crystal; symmetry; functional; Im ε_inter at ħω = 3 eV
Ti3Mg2Pd2Ge4; Pm; ML-r2SCAN; 15